Rough figures, taken from calculations and perturbed at random

anatase TiO2, F_int in charge state -1 by approximate r2SCAN => migration barrier (in all three dimensions) 0.08 eV
NiSi [Pnma], Ru hopping via vacancies, orthorhombic, on Ni's site, paired with a vacancy of Ni by approximate r2SCAN => long-range migration barrier (along [1 0 0]) 3.05 eV